Estimated by a model fitted to DFT

* polar orthorhombic HfO2, Ta_Hf substitutional defect in the first coordination shell of the As_O substitutional defect: ML-HSE06 (remark: shallow levels aren't counted) transition level above valence band (-2/-3) 5.41 eV
* α-quartz SiO2, Sb in place of one Si atom beside substitutional P on the O sublattice: ML-HSE06 (remark: shallow levels aren't counted) +4/+3 charge-state transition energy above the VBM 0.23 eV
* monoclinic ZrO2 [P21/c], Ba_Zr-Zn_Zr complex: ML-predicted HSE06 (remark: shallow levels aren't counted) energy of the -2/-4 transition above the valence band top 2.51 eV
* w-AlN, nearest-neighbour configuration of the Fe-on-Al substitution and the Be_Al substitutional defect: estimated HSE06 (remark: shallow levels aren't counted) ε(+1/0) − E_V 0.27 eV
* beta-Si3N4 [P63/m], C_Si-K_i complex: ML-HSE06 (remark: shallow levels aren't counted) 0/-1 ionization level above the VBM 3.37 eV
* diamond cubic Si [Fd-3m], complex of the V_Si defect and interstitial Fe at nearest-neighbour separation: ML-HSE06 (remark: shallow levels aren't counted) position of the -1/-2 level above the VBM 1.1 eV
* corundum (Al2O3), As_Al substitutional defect and the Li_Al substitutional defect on neighbouring sites: ML-HSE06 (remark: shallow levels aren't counted) position of the -2/-4 level above the VBM 6.81 eV